Estimates, from a fitted model

For each compound: ML-estimated phononic thermal conductivity [W/mK]; ML-estimated bulk modulus [GPa]; ML-estimated Debye characteristic temperature [kelvins]; ML-estimated volume per atom [Å³ per atom]; ML-estimated formation enthalpy [eV/atom]
CoPtSb6: 3.53, 99, 254, 24.4, -0.28
Cs4Cd3FeSb4: 0.67, 21.2, 134, 36.4, -0.41
potassium indium arsenide (K₂InAs₂): 0.93, 22.9, 189, 31.9, -0.53
BaSiAg₂Se₄: 0.427, 42.3, 178, 25.8, -0.9
CaGaPd intermetallic: 2.57, 74, 251, 20.1, -0.74
indium bismuth selenide (InBi₄Se₇): 0.67, 45.6, 169, 28.0, -0.36
indium copper silver telluride (InCu₀.₉Ag₀.₁Te₂): 3.02, 41.4, 191, 29.9, -0.32
Ce₂TeBr: 3.07, 47.9, 183, 30.7, -1.7
zirconium titanium zinc antimonide (Zr₂TiZnSb₂): 5.4, 106, 326, 20.2, -0.74
Te0.94Sb2RuGe0.06: 1.51, 78, 232, 24.1, -0.29
InTe₃O (No. 148): 0.97, 34.1, 170, 27.0, -0.52
Cu₀.₃Li₀.₇ZnInSe₃: 3.63, 43.9, 234, 24.2, -0.8
SrMg5Sb4: 2.24, 37.9, 266, 28.4, -0.67
Eu₀.₄Y₀.₆Te₄Pd₃: 1.34, 78, 186, 23.9, -0.76
magnesium ruthenium arsenide (Mg₂Ru₃As) (No. 227): 6.3, 166, 352, 15.19, -0.29
Sn₀.₂Mg₀.₈SO₄: 2.75, 52, 490, 12.22, -2.1